Estimates for ideal, clean interfaces

At the ML-predicted r2SCAN+rVV10 level, a cubic YPd₃(110)/orthorhombic Na₃AgO₂(110) junction (remark: this method failed a lab check: work of separation) shows a separation work of 1.58 J/m².
At the ML-predicted r2SCAN+rVV10 level, Pm-3m Cu3Au(111) on P-421m BaTe3(101) (remark: this method failed a lab check: work of separation) shows a separation work of 1.24 J/m².
At the ML-predicted r2SCAN+rVV10 level, a CsCl-type NdCd(111)/hexagonal Be(101̄1) junction shows a separation work of 2.2 J/m².
At the ML-predicted r2SCAN+rVV10 level, a cubic LaNi₂(111)/orthorhombic CrB(021) junction shows a separation work of 4.21 J/m².
At the ML-predicted r2SCAN+rVV10 level, a cubic GaSb(111)A/trigonal Ag₂BaS₂(0001) junction shows a separation work of 0.74 J/m².
According to ML-predicted r2SCAN+rVV10, P63/mmc SrCuAs(10-10) on Pm-3m SrTiO3(100) has a separation work of 0.83 J/m².
According to ML-predicted r2SCAN+rVV10, Im-3m Ta(110) on R-3m AgScO2(0001) (remark: this method failed a lab check: work of separation) has a separation work of 2.49 J/m².
At the ML-predicted r2SCAN+rVV10 level, a hexagonal TaSi₂(0001)/hexagonal PtSn(101̄0) junction shows a separation work of 1.95 J/m².